1. Cu$_{2}$CdSiS$_{4}$ [Pmn2$_{1}$, No. 31], T/K = 300: ML-r2SCAN monoisotopic lattice thermal conductivity 3.9 W/(m K)